None of the values below was calculated or measured; each is a machine-learned estimate of what the named method would yield. Some random noise has been added.

Q: What is the ML-estimated HSE06 defect-defect binding energy for a pair of adjacent defects in bixbyite In2O3 comprising one Na atom in place of a host In atom and the Au_i defect (remark: all defects neutral)? A: about 3.41 eV.
Within ML-estimated HSE06, the pair binding energy (neutral charge states, negative if unbound) for the nearest-neighbour configuration of Ta on the B sublattice and an empty As lattice site in BAs (F-43m) comes to about 4.35 eV.
When N occupying one As site and Ru substituting for Al side by side in AlAs (F-43m) is treated with ML-estimated HSE06, the binding energy (cost of moving the two defects far apart, all species neutral) is 0.6 eV.
This section concerns a pair of adjacent defects in InGaAs2 comprising Se on the As sublattice and the Ru-on-Ga substitution, whose neutral-state binding energy in ML-estimated HSE06 is 0.46 eV.
ML-estimated HSE06 pairwise binding energy for a pair of adjacent defects in bixbyite Y2O3 comprising B substituting for Y and W at an interstitial site (remark: all defects neutral): 3.0 eV.
This section concerns a defect pair in SrTiO3 with an empty Ti lattice site next to Pt occupying one Sr site, whose neutral-pair binding energy in ML-estimated HSE06 is 4.2 eV.
ML-estimated HSE06 | the 1NN complex of the Ru_i defect with Mo at an interstitial site in fluorite CaF2 | neutral binding energy (referenced to the two isolated neutral defects, positive if pairing is favoured) | 0.85 eV
The predicted binding energy (cost of moving the two defects far apart, all species neutral) for the nearest-neighbour configuration of the Ti_i defect and Cr occupying one Sc site in bixbyite Sc2O3, using ML-estimated HSE06, is 2.4 eV.
